# A fitted model's guesses for materials that may not exist (not simulated directly)

At the ML-HSE06 level, H₃La₄Na₃O₉ in P2/m shows an ε(0) of 17.4.
According to ML-r2SCAN+U and HSE06, CuO₂Ra in P4/mmm has an ε(0) of 15.5.
According to ML-r2SCAN and r2SCAN+rVV10, AcAgBaTe₃ in Pnma has an ε(0) of 14.0.
At the ML-HSE06 level, Gd₂HfO₅ in Pnma shows an ε(0) of 15.2.
According to ML-r2SCAN and HSE06, potassium magnesium fluoride in P4/mbm has an ε(0) of 6.6.
According to ML-r²SCAN, C₈H₅F₃O₂ in P2₁/c has an ε(0) of 3.80.
At the ML-r2SCAN+U+rVV10 and HSE06 level, Br₂CaI₂Sr in P-1 shows an ε(0) of 6.6.
According to ML-r²SCAN, BaF₆Ge₂ in C2/c has an ε(0) of 8.5.
At the ML-r2SCAN+U and HSE06 level, HfMoO₄ in I4₁md shows an ε(0) of 29.2.
At the ML-r2SCAN+U and HSE06 level, Li3Mo(PO4)2 in C2/m shows an ε(0) of 8.1.
At the ML-r²SCAN level, LiTiNbO5 in Cmc21 shows an ε(0) of 24.1.
At the ML-r²SCAN level, CaSc2O4 in Cmcm shows an ε(0) of 20.8.
According to ML-r²SCAN, SrCa2O3 in I4/mmm has an ε(0) of 17.9.
According to ML-r2SCANh, Ti6Zn3Ga2B9O30 in P1 has an ε(0) of 13.2.
According to ML-r2SCAN and r2SCAN+rVV10, Cr₂InMo₄Se₁₂Y in P2/m has an ε(0) of 17.1.
According to ML-r²SCAN, europium oxyfluoride in R-3m has an ε(0) of 11.9.
At the ML-r²SCAN level, Al₃C₂O₅Y₃ in P6₃/mmc shows an ε(0) of 19.0.
At the ML-r²SCAN level, BeF₅Rb₃ in I4/mcm shows an ε(0) of 6.51.
At the ML-r²SCAN level, C₂MgNa₂O₆ in I4mm shows an ε(0) of 6.48.
According to ML-r2SCAN and r2SCAN+rVV10, tantalum dioxyfluoride in P2₁2₁2₁ has an ε(0) of 30.5.
At the ML-r2SCAN and r2SCAN+rVV10 level, AlBiSSe₂ in Cmcm shows an ε(0) of 31.3.
According to ML-r2SCAN and r2SCAN+rVV10, B₂F₃H₇P₂ in P1 has an ε(0) of 3.66.
According to ML-r²SCAN, Li₈NiO₈Sr₃ in P-3m1 has an ε(0) of 13.2.
According to ML-r²SCAN, Tl3Pb2NpSe6 in C2/m has an ε(0) of 41.9.